# ML estimates for materials that may not exist (not calculations)

When a NbFeBi(102) slab [No. 24] (from the bulk band edges) is calculated with ML-r²SCAN, the ionization potential (IP) is 4.20 eV.
When amorphous Se0.49Ge0.26Si0.16As0.09 is calculated with an ML model of a learned potential, the ρ_mass is 3.98 g/cc.
When Ti2Pt3W5O20 [No. 2] is calculated with ML-r²SCAN+U, the E_f is -2.04 eV atom⁻¹.
We ran ML-r²SCAN+rVV10 on the Co(OH)2 bilayer (remark: this method failed a lab check) and found that its work of separation is 0.621 J/m^2.